Surrogate-model predictions

| formula | space group | case | theory | remark | acceptor level (0/−) above Ev [eV] |
|---|---|---|---|---|---|
| 4H-SiC | - | nearest-neighbor P_Si–Va_C pair | ML-estimated HSE06 | shallow levels aren't counted | 2.29 |
| HfO2 | Pca21, #29 | nearest-neighbor La_Hf–Va_Hf pair | ML-HSE06 | shallow levels aren't counted | 1.11 |